| Crystal | Theory | Remark | Formation energy relative to the pure elements [eV per atom] |
|---|---|---|---|
| zirconium silicon oxide glass (Zr0.66Si0.34O2) | ML-r2SCAN+rVV10 | a learned potential made the glass | -3.40 |
| amorphous Al60Mg26P14 oxide | ML-r2SCAN+rVV10 | a learned potential made the glass | -3.06 |
| SiKScOx glass (Si:K:Sc = 48:46:6) | ML-r2SCAN+rVV10 | a learned potential made the glass | -2.82 |
| AlTiSiLaOx glass (Al:Ti:Si:La = 43:32:19:6) | ML-r2SCAN+rVV10 | a learned potential made the glass | -3.23 |
| TaZrTiAlOx glass (Ta:Zr:Ti:Al = 38:30:19:13) | ML-r2SCAN+rVV10 | a learned potential made the glass | -3.28 |
| silicon yttrium oxide glass (Y/(Si+Y) = 0.2) | ML-r2SCAN+rVV10 | a learned potential made the glass | -3.13 |
| amorphous Ge13Sb19Se51Te17 | ML-r2SCAN+rVV10 | a learned potential made the glass | -0.13 |
| Y–Cu–Si glass (33 at.% Y, 8 at.% Cu and 59 at.% Si) | ML-r2SCAN meta-GGA | a learned potential made the glass | -0.44 |
| Y–Se–S glass (15 at.% Y, 67 at.% Se and 18 at.% S) | ML-r2SCAN+rVV10 | a learned potential made the glass | -0.41 |
| amorphous Si57C33N10 at 2.169 g/cm³ | ML-r2SCAN+rVV10 | a learned potential made the glass | 0.16 |
| Ni–Co–Si glass (70 at.% Ni, 25 at.% Co and 5 at.% Si) | ML-r2SCAN meta-GGA | a learned potential made the glass | 0.04 |
| Sn–S glass (28 at.% Sn and 72 at.% S) | ML-r2SCAN+rVV10 | a learned potential made the glass | -0.24 |
| Ta–Si–B–N glass (43 at.% Ta, 24 at.% Si, 21 at.% B and 12 at.% N, 1.934 g/cm3) | ML-r2SCAN+rVV10 | a learned potential made the glass | -0.28 |
| amorphous As10Ta61Se29 | ML-r2SCAN+rVV10 | a learned potential made the glass | -0.41 |
| amorphous Co88Hf6B6 | ML-r2SCAN meta-GGA | a learned potential made the glass | 0.04 |
| AlTiLuNbOx glass (Al:Ti:Lu:Nb = 52:23:17:8) | ML-r2SCAN+rVV10 | a learned potential made the glass | -3.32 |
| As–Te–Se glass (5 at.% As, 19 at.% Te and 76 at.% Se) | ML-r2SCAN+rVV10 | a learned potential made the glass | 0.09 |
| SiGeBCaOx glass (Si:Ge:B:Ca = 33:29:27:11) | ML-r2SCAN+rVV10 | a learned potential made the glass | -2.50 |
| AlSiHfOx glass (Al:Si:Hf = 56:34:10) | ML-r2SCAN+rVV10 | a learned potential made the glass | -3.16 |
| amorphous Fe48Ni18Al17B17 | ML-r2SCAN meta-GGA | a learned potential made the glass | -0.09 |
| Ge–Te–S glass (4 at.% Ge, 34 at.% Te and 62 at.% S) | ML-r2SCAN+rVV10 | a learned potential made the glass | 0.10 |
| amorphous Si55Al29Ge16 oxide | ML-r2SCAN+rVV10 | a learned potential made the glass | -2.79 |
| Mn–Ni–Co–B glass (69 at.% Mn, 9 at.% Ni, 7 at.% Co and 15 at.% B) | ML-r2SCAN meta-GGA | a learned potential made the glass | 0.08 |
| Ge–Te–Se glass (7 at.% Ge, 43 at.% Te and 50 at.% Se) | ML-r2SCAN+rVV10 | a learned potential made the glass | 0.04 |